# Output of a DFT surrogate for materials that may not exist

1. Co₇₀Ti₁₉C₁₁ glass: ML-DFT-r2SCAN (remark: a learned potential made the glass) gravimetric density 7.7 g/cm^3
2. tetragonal BiNa₂LaO₂S₂ (P4mm): ML-DFT-r2SCAN electron band mass 0.3 m₀
3. amorphous As₃₀Sb₄₇Se₂₃: ML-r²SCAN+D3 (remark: a learned potential made the glass) formation energy 0.0 eV atom⁻¹
4. In₀.₁₂₅Al₀.₈₁₂₅Ga₀.₀₆₂₅N/InₓGa₁₋ₓN (x = 0.0625) heterostructure on a (0001) GaN substrate: ML-HSE06 + SOC (remark: this method failed a lab check) ΔEv (In₀.₁₂₅Al₀.₈₁₂₅Ga₀.₀₆₂₅N relative to In₀.₀₆₂₅Ga₀.₉₃₇₅N) -0.5 eV
5. rhombohedral AgTi₂Li (R3̄m): ML-DFT-r2SCAN ρ(300 K) 54 micro-ohm cm
6. amorphous Al94Zn6 oxide: ML-r²SCAN+rVV10 (remark: a learned potential made the glass) formation energy -3.1 eV atom⁻¹
7. orthorhombic Sn₃BeNa₂Te₃S₂ (Ibam): ML-r²SCAN+rVV10 electron band mass 0.3 m₀
8. 1L-SnS supported on Cr(110): ML-r²SCAN+rVV10 with HSE06 band edges (remark: this method failed a lab check) Ec − EF at the interface 1.0 eV
9. Cd₂SeTe(001) with a ScRh overlayer: ML-r²SCAN with HSE06 band edges (remark: this method failed a lab check) Ec − EF at the interface -0.1 eV
10. MoSi₂(110)/Na₂O(110), coincidence cell 4: ML-r²SCAN+rVV10 with HSE06 band edges (remark: this method failed a lab check) Ec − EF at the interface 0.3 eV
11. AuAl–a-HfO₂ interface: ML-DFT-r2SCAN (remark: a learned potential made the glass; this method failed a lab check) EWF 3.7 eV
12. Tl2Ti2O7 (C2/m), Mo on Ti's site, in the growth that favours it most: ML-r²SCAN with HSE06 band edges (remark: further charges may be stable) energy of defect formation with the Fermi level at the gap centre -0.7 eV